At the ML-HSE06 hybrid DFT level, SrZn4Si3 [P-1] shows a predicted band-gap energy of 0.0 eV.
According to ML-r2SCAN meta-GGA, paired N-on-C and C-on-N antisites in C22H16Cd2N6O8 [P-1] (charge: 0) has a swap energy ΔE_swap for two nearby atoms of 0.7 eV.
At the ML-r2SCAN+D3 level, amorphous Ge23As10Si13Se46S8 (remark: a learned potential made the glass) shows a ΔE_f of -0.2 eV per atom.
According to ML-r2SCAN meta-GGA, CaGeB2IrRh [P1] has an incompressibility of 153 GPa.
According to ML-r2SCAN+rVV10, without spin-orbit coupling, averaged at 300 K, over all directions, BaCdS2 [P21/c] has a mean hole effective mass m_h* of 1.1 m_e.
According to ML-r2SCAN with HSE06 band edges, Eu at the Mg position (Eu_Mg) in MgCu2SiSeS3 [Cm] (under the most favorable growth conditions for the defect) (remark: further charges may be stable) has a defect formation enthalpy with the Fermi energy at midgap of 0.9 eV.
At the ML-HSE06 hybrid DFT level, ordered AgBiTe0.25SeS0.75 [Cm] shows a predicted band-gap energy of 0.8 eV.
According to ML-r2SCAN+rVV10 with HSE06 band edges, R-3 BaSnF6(01-12) grown on R-3m Ba3V2O8(01-12) has a VBO (film relative to the substrate) of -3.2 eV.
According to ML-HSE06 hybrid DFT, TiSe2O6 [R3] has a predicted band-gap energy of 3.9 eV.
At the ML-r2SCAN+rVV10 with HSE06 band edges level, a Pa-3 CuS2(100)/F-43m SiC(110) stack (remark: this method failed a lab check) shows a Schottky barrier Φ_n of 0.6 eV.
At the ML-r2SCAN meta-GGA level, Cu4Hf3Si2 [P-62m] shows a plasma frequency ω_p of 2.4 eV.
At the ML-r2SCAN+rVV10 level, In–Sn–Ga–O glass (16 at.% In, 13.4 at.% Sn, 7.8 at.% Ga and 62.7 at.% O) (remark: a learned potential made the glass) shows an E of 118 GPa.
At the ML-r2SCAN meta-GGA level, the (1 2 0) surface of BeMo2B [Amm2] shows an electron work function of 4.5 eV.
According to ML-r2SCANh, Ba6Zn7F26 [Cmcm] has a high-frequency dielectric constant ε_∞ of 2.4.
According to ML-r2SCAN meta-GGA, paired Ru-on-Sn and Sn-on-Ru antisites in SnZnRu2 [Fm-3m] (charge: 0) has a swap energy ΔE_swap for two nearby atoms of 1.2 eV.
At the ML-r2SCAN meta-GGA level, Si3CrN4 [Pmn21] shows an incompressibility of 206 GPa.
At the ML-r2SCAN+rVV10 with HSE06 band edges level, a Pnma Ni2Si(101)/Fm-3m SrO(100) stack (remark: this method failed a lab check) shows a Schottky barrier Φ_n of 1.8 eV.
At the ML-r2SCAN meta-GGA level, the (10-11) surface of CuBe2AlO4 [R-3m] shows an ionisation energy of 4.3 eV.
At the ML-r2SCAN meta-GGA level, the (1 1 -2) surface of PbGeP2O8 [C2/m] shows an ionisation energy of 7.8 eV.
At the ML-HSE06 hybrid DFT level, K on S's site in K2AsS3 [C2/m] (remark: further charges may be stable) shows a (+1/0) thermodynamic transition level above the valence band edge of 1.7 eV.
At the ML-r2SCAN+rVV10 on a learned potential's paths level, interstitial Zn diffusion in ordered Hg0.125Zn0.875Te [F-43m] (ion charge: 2, path: the easiest) shows a diffusion energy barrier of 0.6 eV.
According to ML-r2SCAN with HSE06's shift, Hf–Zr–Si–Ti–O glass (26 at.% Hf, 3.3 at.% Zr, 2.7 at.% Si, 1.3 at.% Ti and 66.7 at.% O) (remark: a learned potential made the glass; this method failed a lab check) has a predicted Tauc band gap of 4.7 eV.
At the ML-r2SCAN meta-GGA level, TmB3O6 [Ibam] shows a total (electronic + ionic) dielectric constant of 8.
According to ML-r2SCAN+rVV10, the (0001) surface of Ho2SnCl2 [R-3m] (remark: 4f levels left out) has an ionisation energy of 4.0 eV.